Rough figures, taken from calculations and perturbed at random

crystal; symmetry; system; functional; remark; result
monoclinic ZrO2; -; Hf–Nb complex (Hf_Zr–Nb_Zr); approximate HSE06; -; binding energy E_b for Fermi level at the host's own trapped hole's level (positive = bound) -0.3 eV
monoclinic HfO2; -; C–Lu complex (C_O–Lu_Hf); approximate HSE06; -; binding energy E_b for neutral pair from neutral constituents (positive = bound) 2.9 eV
GaN; -; Cd–Ga complex (Cd_Ga–Ga_i); approximate HSE06; -; binding energy E_b for Fermi energy at the valence band edge (positive = bound) 1.74 eV
alpha-Al2O3; R-3c; Hf on Al's site next to Hf on Al's site; approximate HSE06; -; binding energy E_b for Hf_Al (q = +1) + Hf_Al (q = +1) → (Hf_Al-Hf_Al) (q = +2) (positive = bound) -0.49 eV
beta-Ga2O3; -; Ge–vacancy complex (Ge_Ga–V_Ga); approximate HSE06; "the host may rearrange around Ge_Ga–v_Ga(+1); v_Ga can rearrange into a lower defect"; binding energy E_b for Ge_Ga (q = +1) + V_Ga (q = 0) → (Ge_Ga-V_Ga) (q = +1) (positive = bound) 0.35 eV
4H-SiC; P63mc; Ga on Si's site next to interstitial O; approximate HSE06; -; (-/3-) CTL above the VBM 2.73 eV
ordered Hf0.5Zr0.5O2; No. 7; Sr–Ta complex (Sr_Hf–Ta_Hf), an ordered alloy; approximate HSE06; "some electrons of Sr_Hf–Ta_Hf(-5) may be the host's own; Sr_Hf–Ta_Hf(-5) may not be converged; Sr_Hf–Ta_Hf(-6) can rearrange into a lower defect; some electrons of Sr_Hf–Ta_Hf(-6) may be the host's own; Sr_Hf–Ta_Hf(-6) may not be converged"; (5-/6-) CTL above the VBM 5.27 eV
alpha-quartz SiO2; No. 154; F–H complex (F_i–H_i); approximate HSE06; F_i can rearrange into a lower defect; binding energy E_b for neutral pair from neutral constituents (positive = bound) 5.79 eV
Si; -; B–Ga complex (B_Si–Ga_Si); approximate HSE06; -; binding energy E_b for B_Si (q = -1) + Ga_Si (q = -1) + 2 h⁺ → (B_Si-Ga_Si) (q = 0) (positive = bound) -0.07 eV